Machine-learning estimates, not calculations

{"formula": "P63/mcm Zr5Si3(10-11) on Fm-3m Pt(111)", "xc": "ML-r²SCAN+rVV10", "work of separation (WoS) [J m-2]": 4.99}